## Y₇BW₈O₃₂ in Fmm2, #42
ML-r²SCAN+U results
elastic shear modulus: 70 GPa

## P-4m2 HgCdTe2(100) [zincblende (110)] on Fm-3m Pt(110)
ML-r²SCAN+rVV10 results
remark: this method failed a lab check
W_sep: 2.31 J/m2

## CsMnCrHgF8 in P21/c
ML-r²SCAN+U results
effective mass of electrons: 1.84 m_e

## junction between LaScO₃ and LaAlₓSc₁₋ₓO₃ (x = 0.5) (substrate: SrTiO₃(001))
an ML model of a dielectric-dependent hybrid + spin-orbit coupling results
remark: this method failed a lab check
conduction band lineup (second layer measured from the first layer): 0.05 eV

## CsAgSnCl6 in P312
ML-r²SCAN+rVV10 results
effective mass of electrons: 1.07 m_e

## Fd-3m ZnGa2O4(100) on I-42m Cu2CdSnS4(001)
ML-r²SCAN+rVV10 results
remark: this method failed a lab check
W_sep: 1.03 J/m2

## CaYPS in Pmmn, #59
ML-r2SCAN results
estimated bandgap: 0.64 eV

## Ca₂Ag₃O₈(2 1̄ 5) slab in P1̄, #2, from the bulk band edges
ML-HSE06 results
ionization potential: 6.74 eV

## MgCu₂Si(1 0 2) slab in Pmmn, #59
ML-r2SCAN results
workfunction: 4.01 eV

## Ca₂YSi₆Bi₄ClO₂₀ in R3̄m, #166
ML-r2SCAN results
bulk modulus B0: 87 GPa

## film of PdSb₂ (100) on InGaZnO₄ (112̄0)
ML-r²SCAN+rVV10 with HSE06 band edges results
remark: this method failed a lab check
n-type Schottky barrier height: 0.33 eV

## TiAl (101) bonded to baddeleyite-structured HfO₂ (1̄11)
ML-r²SCAN+rVV10 results
remark: this method failed a lab check
W_sep: 1.67 J/m2

## CrO₂ (100)/AlInAs₂ (100) [zincblende (110)] interface, fit 2
ML-r²SCAN+rVV10 results
remark: this method failed a lab check
W_sep: 1.81 J/m2

## amorphous SiTiLaON (27.3 at.% Si, 6 at.% Ti, 4.1 at.% La, 41.9 at.% O and 20.6 at.% N)
an ML model of a learned potential results
ρ_mass: 3.26 g/cm3

## amorphous As45Si37Al18 oxide
ML-r2SCAN results
remark: a learned potential made the glass
static relative permittivity: 5.54

## HfHSI in R3m
ML-r²SCAN+rVV10 results
effective mass of holes: 0.81 m_e